Neural-network predictions (not calculations)

Calculations on Er2GaTe [Cmcm] with ML-r²SCAN (remark: 4f moments left out) yield a net magnetic moment of 0.00 μB/atom.